Q: What does ML-DD-RSH-CAM give for Na incorporated on the Sr sublattice in feldspar-type SrGa2Si2O8 (remark: further charges may be stable)?
A: The (0/1-) level relative to the valence band maximum is 2.57 eV.

Task: estimate the ML-HSE06 + spin-orbit coupling result for the junction between InxAl1−xSb (x = 0.0625) and Hg0.3125Mg0.6875S0.0625Se0.125Te0.8125 (substrate: In0.125Al0.875Sb(001)) (remark: this method failed a lab check).
Answer: VBO (first layer − the second layer) 0.67 eV

Task: estimate the ML-DFT (r2SCAN) result for amorphous Co57Si18H16Zr9 (remark: a learned potential made the glass).
Answer: gravimetric density 7.23 g/cm3

Task: estimate the ML model of a dielectric-dependent hybrid + spin-orbit coupling result for the junction between SrSnO3 and KTaxSb1−xO3 (x = 0.25) (substrate: KNbO3(001)) (remark: this method failed a lab check).
Answer: VBO (first layer − the second layer) -0.14 eV

Task: estimate the ML-hybrid DFT (HSE06) result for the (012) surface of Mg2O3 [P21/c] (from the bulk band edges).
Answer: ionization energy 6.75 eV

Q: What does ML-hybrid DFT (HSE06) give for CrV(PO4)N [P-1]?
A: The estimated bandgap is 2.51 eV.

Task: estimate the ML-DFT (r2SCAN) result for the Rh4PdPt8(30-1) surface [C2/m].
Answer: work function φ 5.44 eV

Q: What does ML-r²SCAN with HSE06 band edges give for a missing Se atom in NiGaCr4Se8 [F-43m] (growth conditions giving the lowest defect formation energy) (remark: further charges may be stable)?
A: The formation energy with the Fermi level at midgap is 1.88 eV.

Q: What does ML-r²SCAN+rVV10 give for Fe2ScSbS5 [P-1]?
A: The valence-band hole effective mass is 6.1 m_0.

Q: What does ML-DFT (r2SCAN) give for the LaSr5As9Se9S11(001) surface [Cm]?
A: The surface energy is 0.23 J m⁻².

Q: What does ML-r²SCAN with HSE06 band edges give for F incorporated on the O sublattice in Y2O2Te [I4/mmm] (remark: further charges may be stable)?
A: The (1+/0) level relative to the valence band maximum is 1.56 eV.

Task: estimate the ML-DFT (r2SCAN) result for NiZn in contact with CdSe (10-10).
Answer: interface energy 0.80 J m⁻²

Task: estimate the ML-r²SCAN+rVV10 result for La9H12O5 [P-4m2].
Answer: elastic shear modulus 41.0 GPa

Task: estimate the ML-r²SCAN+rVV10 with HSE06 band edges result for Ca2Si (001) covered by In (110) (remark: this method failed a lab check).
Answer: electron barrier height 0.46 eV

Task: estimate the ML-DFT (r2SCAN) result for Zr14Ta2Si2C3 [I4/mmm].
Answer: bulk modulus K 133 GPa

Q: What does ML-r²SCAN+rVV10 give for Ca2N/1L-BiOI?
A: The energy per unit area to separate the interface into unrelaxed slabs is 1.36 J m⁻².